monoclinic Rb<sub>6</sub>BrCl<sub>5</sub> (C2/m)
functional: ML-HSE06 with spin-orbit coupling where it matters, over all directions
average electron effective mass: 0.41 mₑ

SmV3SbRh3S16 (Pc), (010) surface
functional: ML-RPBE
RPBE adsorption energy of H: -0.41 eV

hexagonal intermetallic Ca<sub>2</sub>Hg<sub>12</sub>Au<sub>7</sub> (P-6), (0001) surface plane
functional: an ML model of the study of adsorption in HSE06 (starting from r2SCAN's structures)
adsorption energy E<sub>ads</sub> of H at the HSE06 level: 0.17 eV

crystalline HfWC<sub>2</sub> on SiO<sub>2</sub>
functional: ML-r²SCAN
remark: a learned potential made the glass; this method failed a lab check
effective gate work function φ<sub>m</sub>,eff: 3.88 eV